These calculated values have been blurred a little, so none is exact

Calculations on Ga substituting for Si paired with S substituting for Si in diamond cubic Si in Fd-3m with approximate HSE06 yield a binding energy, neutral complex from neutral partners of 2.46 eV.

With approximate HSE06, we obtain for O on Se's site next to P on Se's site in 2H-WSe2 in P63/mmc a charge-neutral pair binding energy of -0.06 eV.